Machine-learning estimates, not calculations

ML-predicted HSE06 predicts that substitutional O on the In sublattice paired with Sn at a Zn site in InGaZnO4 (P2/m) (an ordered alloy) (remark: shallow levels aren't counted) has a location of ε(+1/0) above the valence band edge of 2.86 eV.